Machine-learning estimates for known or invented materials (not calculations):

At the ML-DFT-r2SCAN level, amorphous P-doped Al2O3 (14 cation % P) (remark: a learned potential made the glass) shows an ε_s of 7.44.
At the ML-DFT-r2SCAN level, amorphous W-Y-Hf-Si-O (cation ratio W:Y:Hf:Si = 33:32:18:17) (remark: a learned potential made the glass) shows an ε_s of 12.5.
At the ML-DFT-r2SCAN level, amorphous Si5Se75Te20 (remark: a learned potential made the glass) shows an ε_s of 13.1.
According to ML-DFT-r2SCAN, amorphous As28Ba34Se15S23 (remark: a learned potential made the glass) has an ε_s of 15.8.
According to ML-DFT-r2SCAN, amorphous Si/Ti-doped Lu2O3 (12 cation % Si and 11 cation % Ti) (remark: a learned potential made the glass) has an ε_s of 14.9.
According to ML-DFT-r2SCAN, amorphous Si75N25 at 2.255 g/cm³ (remark: a learned potential made the glass) has an ε_s of 13.9.
At the ML-DFT-r2SCAN level, amorphous yttrium-silicon-selenium (24 at.% Y, 26 at.% Si and 50 at.% Se) (remark: a learned potential made the glass) shows an ε_s of 13.6.
At the ML-DFT-r2SCAN level, amorphous indium-titanium-arsenic (49 at.% In, 18 at.% Ti and 33 at.% As) (remark: a learned potential made the glass) shows an ε_s of 25.0.
At the ML-DFT-r2SCAN level, amorphous Si66Ti25B9 oxide (remark: a learned potential made the glass) shows an ε_s of 5.61.
At the ML-DFT-r2SCAN level, amorphous germanium-tellurium-selenium-sulfur (36 at.% Ge, 24 at.% Te, 10 at.% Se and 30 at.% S) (remark: a learned potential made the glass) shows an ε_s of 13.0.
At the ML-DFT-r2SCAN level, amorphous Y-Si-Zr-O (cation ratio Y:Si:Zr = 74:16:10) (remark: a learned potential made the glass) shows an ε_s of 16.9.
At the ML-DFT-r2SCAN level, amorphous Nb18.7Si11.2Sr6.1O41.6N22.4 (remark: a learned potential made the glass) shows an ε_s of 17.1.
At the ML-DFT-r2SCAN level, amorphous Zr-La-Y-Ta-O (cation ratio Zr:La:Y:Ta = 31:26:22:21) (remark: a learned potential made the glass) shows an ε_s of 22.4.
At the ML-DFT-r2SCAN level, amorphous Ta-La-O (cation ratio Ta:La = 74:26) (remark: a learned potential made the glass) shows an ε_s of 19.7.
At the ML-DFT-r2SCAN level, amorphous As28Se72 (remark: a learned potential made the glass) shows an ε_s of 10.2.
According to ML-DFT-r2SCAN, amorphous Al52Hf32Mg13Si3 oxynitride with 12% N (remark: a learned potential made the glass) has an ε_s of 12.6.